Estimated by a model fitted to DFT

{"formula": "anatase TiO2", "case": "Y interstitial, q = +3", "xc": "estimated HSE06", "activation energy for migration [eV]": 1.39}
{"formula": "silicon", "case": "niobium in place of one silicon atom beside substitutional arsenic on the silicon sublattice", "xc": "ML-estimated HSE06", "binding energy (positive if they attract) (Fermi level at the valence band's top) [eV]": -0.23}
{"formula": "theta-Al2O3", "case": "Lu_Al substitutional defect with F on the O sublattice as its nearest neighbour", "xc": "ML-estimated HSE06", "binding energy for E_F pinned at the valence band's top [eV]": 0.06}
{"formula": "4H-SiC", "case": "single Cl interstitial immediately neighbouring B occupying one C site", "xc": "ML-HSE06", "association energy for B_C(+1) + Cl_i(+1) → B_C–Cl_i(+2) [eV]": 1.68}
{"formula": "wurtzite GaN", "case": "Be substituting for Ga next to a Ni_i interstitial", "xc": "ML-estimated HSE06", "binding energy of the neutral pair [eV]": 2.77}
{"formula": "HfO2", "sg": "Pca21", "case": "single La atom replacing Hf and substitutional Fe on the Hf site on neighbouring sites", "xc": "ML-predicted HSE06", "remark": "shallow levels aren't counted", "ε(+2/+1) referenced to the valence band edge [eV]": 0.38}
{"formula": "monoclinic ZrO2", "sg": "P21/c", "case": "nearest-neighbor pair of an extra, interstitial copper atom and silicon on the zirconium site", "xc": "ML-estimated HSE06", "binding energy of the complex formed via Si_Zr(+1) + Cu_i(+2) → Si_Zr–Cu_i(+3) [eV]": 0.85}
{"formula": "β-Ga2O3", "case": "Al_Ga-Ni_i pair", "xc": "estimated HSE06", "binding energy of the neutral pair [eV]": 0.05}
{"formula": "beta-Si3N4", "sg": "P63/m", "case": "extra Be atom between lattice sites in the first coordination shell of a single Mg atom replacing Si", "xc": "estimated HSE06", "binding energy associated with Mg_Si(-2) + Be_i(0) → Mg_Si–Be_i(-2) [eV]": 0.48}
{"formula": "α-quartz SiO2", "case": "Fe occupying one Si site directly beside the C-on-O substitution", "xc": "surrogate HSE06", "energy lowering upon pairing, C_O(-1) + Fe_Si(-1) → C_O–Fe_Si(-2) [eV]": -0.62}